Machine-learning estimates, not calculations

compound	space group	case	method	remark	result
HfO2	P21/c	+3 state of mobile interstitial N, monoclinic	ML-estimated r2SCAN	-	hopping barrier for long-range diffusion 1.55 eV
rhombohedral LaAlO3	-	Zr substituting for Al beside Cl substituting for O	ML-HSE06	shallow levels aren't counted	transition level above valence band (+2/+1) 5.31 eV
α-quartz SiO2	-	diffusing Pt interstitials with charge +1	estimated HSE06	-	activation energy for migration 0.57 eV
monoclinic Ga2O3	-	Fe on Ga's site next to Fe on Ga's site	ML-estimated HSE06	-	binding energy (positive if they attract) (Fe_Ga(0) + Fe_Ga(+1) → Fe_Ga–Fe_Ga(+1)) 0.13 eV